Approximate values from a learned model for known or invented materials (not first-principles results):

With ML-r²SCAN, we obtain for Hf6MnRh5 in Immm a shear modulus of 51 GPa.

With ML-r2SCAN with HSE06 band edges, we obtain for Se vacancy in PoSe2 in Fm-3m (in the growth that favours it most) (remark: further charges may be stable) a ΔH_f (E_F = E_VBM + E_g/2) of 0.28 eV.